Approximate values from a learned model for materials that may not exist:

With ML-r²SCAN, we obtain for CuSrYTaO₆ in Pc an electronic permittivity by r2SCAN of 4.88.

With ML-HSE, we obtain for RaCN2 in Cc an electronic permittivity of 3.24.